A fitted model's guesses (not first-principles results)

We ran ML-r2SCAN with HSE06 band edges on H on the O site (HO) in tungstic oxide in P2_1/c, #14 (remark: further charges may be stable) and found that its ε(0/+1) − E_v is 2.96 eV.

We ran ML-r2SCAN with HSE06 band edges on Al on Zn's site in ZnBe2Se3 in Cc (remark: further charges may be stable) and found that its ε(0/+1) − E_v is 3.26 eV.

When an O vacancy (VO) in SrCd3C4O12 in R32, #155 is calculated with ML-DD-RSH-CAM (remark: further charges may be stable), the ε(0/+1) − E_v is 4.07 eV.

We ran ML-HSE on Cr on the vanadium site (Cr_V) in vanadia in Cc, #9 (remark: further charges may be stable) and found that its ε(0/+1) − E_v is 1.34 eV.

We ran ML-r2SCAN with HSE06 band edges on interstitial H in Cu2HgIn2S5 in Cm (remark: further charges may be stable) and found that its ε(0/+1) − E_v is 0.72 eV.

We ran ML-DD-RSH-CAM on a Te vacancy (VTe) in diindium tritelluride in C2/m, #12 (remark: further charges may be stable) and found that its ε(0/+1) − E_v is 0.61 eV.

We ran ML-HSE on an O vacancy (VO) in Al2PdZrO6 (aluminum palladium zirconium oxide) in C2, #5 (remark: further charges may be stable) and found that its ε(0/+1) − E_v is 1.48 eV.

When antisite S on the Be sublattice (SBe) in La3BeTiS7 (lanthanum beryllium titanium sulfide) in P6_3, #173 is calculated with ML-HSE (remark: further charges may be stable), the ε(0/+1) − E_v is 0.40 eV.

When V on Ir's site in Sc17Ir6MoO36 in P1 is calculated with ML-DD-RSH-CAM (remark: further charges may be stable), the ε(0/+1) − E_v is 1.09 eV.

We ran ML-r2SCAN+rVV10 with HSE06 band edges on the Br self-interstitial (Br_i) in titanium nitride bromide in Pmmn, #59 (remark: further charges may be stable) and found that its ε(0/+1) − E_v is 0.85 eV.

We ran ML-HSE on F on O's site in GaNbO4 in I-4 (remark: further charges may be stable) and found that its ε(0/+1) − E_v is 4.36 eV.

We ran ML-HSE on Ge on the B site (GeB) in indium orthoborate in R-3c, #167 (remark: further charges may be stable) and found that its ε(0/+1) − E_v is 4.08 eV.

We ran ML-HSE on As on the Ta site (AsTa) in Ta2Pt3Se8 (tantalum platinum selenide) in Pbam, #55 (remark: further charges may be stable) and found that its ε(0/+1) − E_v is 0.17 eV.

We ran ML-HSE on P on the S site (PS) in germanium(IV) sulfide in I4_1/acd, #142 (remark: further charges may be stable) and found that its ε(0/+1) − E_v is 0.92 eV.

When Fe on the Ga site (FeGa) in ordered In0.25Ga0.75N in P-43m, #215 is calculated with ML-DD-RSH-CAM (remark: further charges may be stable), the ε(0/+1) − E_v is 0.17 eV.

When N on O's site in Si2N2O in Cmc21 is calculated with ML-HSE (remark: further charges may be stable), the ε(0/+1) − E_v is 0.11 eV.

When a P vacancy (VP) in NaAlSnP2 (sodium aluminum tin phosphide) in I4/m, #87 is calculated with ML-DD-RSH-CAM (remark: further charges may be stable), the ε(0/+1) − E_v is 0.95 eV.

When Fe on the Mo site (FeMo) in ordered W0.5Mo0.5S2 in P-6m2, #187 is calculated with ML-r2SCAN+rVV10 with HSE06 band edges (remark: further charges may be stable), the ε(0/+1) − E_v is 0.21 eV.

When Pb on the Bi site (PbBi) in BiInTe3 (bismuth indium telluride) in P2_1/m, #11 is calculated with ML-HSE (remark: further charges may be stable), the ε(0/+1) − E_v is 0.13 eV.

When Li on the Zn site (LiZn) in ZnAg2SiS4 in Pc, #7 is calculated with ML-DD-RSH-CAM (remark: further charges may be stable), the ε(0/+1) − E_v is 0.16 eV.

When I on the Se site (ISe) in CdCaSi4Se11 in R-3, #148 is calculated with ML-HSE (remark: further charges may be stable), the ε(0/+1) − E_v is 1.51 eV.

When antisite F on the O sublattice (FO) in Mo4Y3O16F in P-1, #2 is calculated with ML-r2SCAN with HSE06 band edges (remark: further charges may be stable), the ε(0/+1) − E_v is 3.88 eV.

When I on the Te site (ITe) in digallium tritelluride in Cc, #9 is calculated with ML-r2SCAN+rVV10 with HSE06 band edges (remark: further charges may be stable), the ε(0/+1) − E_v is 1.15 eV.

We ran ML-DD-RSH-CAM on C on O's site in BPON2 in P21 (remark: further charges may be stable) and found that its ε(0/+1) − E_v is 1.96 eV.